# Neural-network predictions for materials that may not exist

| crystal | space group | theory | lowest bare plasma energy over all polarisations [eV] |
|---|---|---|---|
| Pd3RhB2 | Pm, No. 6 | ML-r²SCAN | 3.98 |
| Cr2SiSn | R-3m, No. 166 | ML-r²SCAN | 1.80 |
| GdNiC | P42/mmc | ML-r²SCAN | 1.72 |
| Ru5MoSc2C2 | P4/mbm, No. 127 | ML-r²SCAN | 2.12 |
| Li6Y5Mg4Al5 | R-3m | ML-r²SCAN | 2.08 |
| AlNb3N2 | P63/mmc, No. 194 | ML-r²SCAN | 2.06 |
| Ni2HfGe5Si2 | P4/mbm, No. 127 | ML-r²SCAN | 2.67 |
| Pd9WMg2 | P4/mmm, No. 123 | ML-r²SCAN | 2.13 |
| GaIr2Ba | Pnma, No. 62 | ML-r²SCAN | 1.61 |
| AuLi2Si | Pnma, No. 62 | ML-r²SCAN | 3.14 |
| RhSnV6Mn | Amm2, No. 38 | ML-r²SCAN | 1.99 |
| InCu2LaB | P4/nmm, No. 129 | ML-r²SCAN | 4.02 |